Estimates from a network trained on simulations for real and hypothetical materials.

formula	method	estimated band gap of the first layer [eV]
GaAs0.625P0.375/In0.125Ga0.875As0.5625P0.4375 heterojunction, strained to GaAs (001)	ML-HSE06 with spin–orbit coupling	1.62
In0.125Ga0.875As0.625Sb0.375/In0.125Al0.875Sb on GaSb(001)	ML-HSE06 with spin–orbit coupling	0.232
Si/Al0.5625Ga0.4375Sb heterojunction, strained to Ge (001)	ML-HSE06 with spin–orbit coupling	0.73
GaAs0.6875P0.3125/Al0.375Ga0.625P on InP(001)	ML-HSE06 with spin–orbit coupling	0.79
In0.6875Al0.3125P/Al0.6875Ga0.3125As0.5625Sb0.4375 heterojunction, strained to InAs (001)	ML-HSE06 with spin–orbit coupling	1.27
GaAs0.5Sb0.5/In0.125Ga0.875As heterojunction, strained to InP (001)	ML-HSE06 with spin–orbit coupling	0.73
InAs/Al0.625Ga0.375As0.375Sb0.625 heterojunction, strained to GaP0.3125Sb0.6875 (001)	ML-HSE06 with spin–orbit coupling	0.327
Hg0.3125Zn0.625Cd0.0625S0.625Se0.375/In0.375Al0.625As0.5625Sb0.4375 heterojunction, strained to GaAs (110)	ML-HSE06 with spin–orbit coupling	1.69